Values estimated by a neural network for materials that may not exist:

We ran ML-DFT (r2SCAN) on Ba7Na2V4O18 (P1) and found that its ΔHf is -3.03 eV/atom.
We ran ML-r²SCAN+rVV10 with HSE06 band edges on the AuAl2(111)–1L MoTe2 interface (remark: this method failed a lab check) and found that its n-SBH is 0.54 eV.
When 24.7Ga2O3·38.7GeO2·28SiO2·8.7Ta2O5 glass is calculated with ML-DFT (r2SCAN) (remark: a learned potential made the glass), the dielectric constant κ (static) is 8.0.
We ran an ML model of a dielectric-dependent hybrid with spin–orbit coupling on the β-Al0.75In0.5Ga0.75O3/β-Ga2O3 heterojunction grown on β-Al0.75Ga1.25O3(−201) (remark: this method failed a lab check) and found that its VBM of β-Al0.75In0.5Ga0.75O3 relative to β-Ga2O3 is 0.36 eV.
We ran ML-RPBE on the (100) face of orthorhombic SnAg3Co3Mg (Cmcm) and found that its nitrogen adsorption energy calculated with the RPBE functional is 0.75 eV.
When triclinic V11Se16 (P-1) is calculated with ML-PBEsol with spin–orbit coupling, the intrinsic resistivity at 300 K is 239 uOhm cm.
We ran ML-DFT (r2SCAN) on trigonal SnIn2ZnTi2K4O12 (P-3m1) and found that its static dielectric constant κ is 16.6.
We ran ML-r²SCAN+rVV10 on the ZrSiSe–1L PtTe2 interface and found that its Wad (unrelaxed) is 0.32 J m-2.
When AgScO2(0001) (R-3m) grown on MgO2H2(0001) (P-3m1) is calculated with ML-r²SCAN+rVV10 (remark: this method failed a lab check), the work of separation (WoS) is 0.96 J m-2.
We ran an ML model of a dielectric-dependent hybrid with spin–orbit coupling on CaSn0.5Ti0.5O3/PbTiO3 on BaTiO3(001) (remark: this method failed a lab check) and found that its VBM of CaSn0.5Ti0.5O3 relative to PbTiO3 is -1.58 eV.
We ran ML-DFT (r2SCAN) on monoclinic Mn3Y2Rb9H30 (C2/m) and found that its ΔHf is -0.29 eV/atom.
We ran an ML model of a dielectric-dependent hybrid with spin–orbit coupling on the CaxPb1−xHfO3 (x = 0.5)/PbHfO3 heterojunction grown on Y0.5Bi0.5Sc0.75Lu0.25O3(001) (remark: this method failed a lab check) and found that its VBM of Ca0.5Pb0.5HfO3 relative to PbHfO3 is 0.27 eV.
We ran ML-hybrid DFT (HSE06) on the (312) face of triclinic CuSc2BaO5 (P-1) (from the bulk band edges) and found that its valence band maximum below the vacuum level is 5.46 eV.
When a bilayer of CuGaP2Se6 is calculated with ML-r²SCAN+rVV10 (remark: this method failed a lab check), the reversible work of separation per unit interface area is 0.279 J m-2.
When the (11-20) surface of Mo2W3O15 (R3c) (from the bulk band edges) is calculated with ML-DFT (r2SCAN), the valence band maximum below the vacuum level is 9.25 eV.
We ran ML-r²SCAN+rVV10 on Zn2SnO4(001) (Imma) [spinel (100)] grown on CaSe(100) (Fm-3m) (remark: this method failed a lab check) and found that its work of separation (WoS) is 1.18 J m-2.
We ran an ML model of the study of adsorption in HSE06+D4 (starting from r²SCAN's structures) on the (02-21) surface of GaAlF6 (R-3) and found that its energy change on oxygen adsorption using the HSE06 hybrid functional with Grimme's D4 dispersion is 3.06 eV.
We ran ML-r²SCAN+rVV10 on CeBiTe3 (Pnma) and found that its electron band mass is 2.41 mₑ.
When a Ba-on-Sc antisite in monoclinic Sc2BaSi3O10 (P21/m) is calculated with ML-DD-RSH-CAM (remark: further charges may be stable), the (0/+1) defect level above the top of the valence band is 1.38 eV.
When a Sc3Ir gate electrode on a-Al2O3, with 4.5 interfacial O atoms per nm² is calculated with ML-DFT (r2SCAN) (remark: a learned potential made the glass), the W_sep (unrelaxed) is 3.23 J m-2.
We ran ML-DFT (r2SCAN) on non-crystalline Zr57Ta23Sn20 (remark: a learned potential made the glass) and found that its ρ is 8.64 g/cm^3.
When Sb34Te23Se43 glass is calculated with ML-r²SCAN+rVV10 (remark: a learned potential made the glass), the ρ is 5.43 g/cm^3.
When the SiGe(001)/CaMg2 interface is calculated with ML-DFT (r2SCAN), the interfacial energy γ is -0.21 J m-2.
We ran an ML model of a dielectric-dependent hybrid with spin–orbit coupling on the β-AlGaO3/β-Al0.5In0.25Ga1.25O3 heterojunction grown on β-Al0.25Ga1.75O3(−201) (remark: this method failed a lab check) and found that its VBM of β-AlGaO3 relative to β-Al0.5In0.25Ga1.25O3 is -0.35 eV.
We ran ML-r²SCAN+rVV10 on La0.39Zr0.33Hf0.14Ta0.14O0.957N0.612 glass (remark: a learned potential made the glass) and found that its formation energy per atom (E_form) is -2.83 eV/atom.
We ran ML-r²SCAN with HSE06 band edges on YB12 on 6H-SiC(000-1) (remark: this method failed a lab check) and found that its n-SBH is 1.77 eV.
We ran ML-r²SCAN+rVV10 on cubic AuAgBaSb2 (P-43m) and found that its predicted Eg is 0.00 eV.
We ran ML-r²SCAN with HSE06's shift on amorphous Al53Hf33La14 oxide (remark: a learned potential made the glass; this method failed a lab check) and found that its predicted Eg (Tauc) is 5.89 eV.
We ran ML-DFT (r2SCAN) on tetragonal ordered Ge0.25Si0.75C (P-4m2) (temperature: 300) and found that its average lattice thermal conductivity κL at 300 K without isotope scattering (Boltzmann transport equation, r2SCAN) is 274 W/(m·K).
We ran ML-r²SCAN+rVV10 on amorphous Hf51Si49 oxynitride with 28% N (remark: a learned potential made the glass) and found that its ρ is 6.36 g/cm^3.
We ran ML-r²SCAN+rVV10 on the (110) face of orthorhombic Ga3O3N (Imm2) and found that its valence band maximum below the vacuum level is 6.42 eV.
When the Cu(100)–1L SnS2 interface is calculated with ML-r²SCAN+rVV10, the Wad (unrelaxed) is 3.89 J m-2.